Estimated by a model fitted to DFT

When Nb on B's site next to Si on B's site in h-BN in P63/mmc is calculated with surrogate HSE06 (remark: shallow levels aren't counted), the +1/0 level relative to the VBM is 3.21 eV.
When an interstitial N atom immediately neighbouring Mo on the In sublattice in CuAu-I ordered InGaAs2 in P-4m2 (an ordered alloy) is calculated with surrogate HSE06 (remark: shallow levels aren't counted), the ε(+1/0) − E_V is 0.08 eV.
We ran ML-estimated HSE06 on the nearest-neighbour configuration of the B_Hf substitutional defect and one Cu atom in an interstitial position in monoclinic HfO2 in P21/c (remark: shallow levels aren't counted) and found that its location of ε(+2/+1) above the valence band edge is 0.88 eV.
We ran ML-HSE06 on the Zn vacancy immediately neighbouring the Be-on-Zn substitution in zincite (ZnO) (remark: shallow levels aren't counted) and found that its 0/-1 ionization level above the VBM is 0.77 eV.
When one N atom in place of a host O atom and a single C atom replacing O on neighbouring sites in C-type Sc2O3 is calculated with ML-predicted HSE06 (remark: shallow levels aren't counted), the +3/+2 level, VBM-referenced is 3.21 eV.
We ran ML-predicted HSE06 on the nearest-neighbour configuration of a vacant O site and the Cl_i defect in fluorite CeO2 (remark: shallow levels aren't counted) and found that its transition level above valence band (0/-1) is 3.31 eV.
When Mo on Ga's site next to a vacancy of Ga in monoclinic Ga2O3 is calculated with surrogate HSE06 (remark: shallow levels aren't counted), the energy of the +1/0 transition above the valence band top is 1.22 eV.
We ran ML-HSE06 on sodium at a silicon site beside aluminum substituting for hafnium in hafnon, HfSiO4 (remark: shallow levels aren't counted) and found that its position of the -3/-4 level above the VBM is 3.39 eV.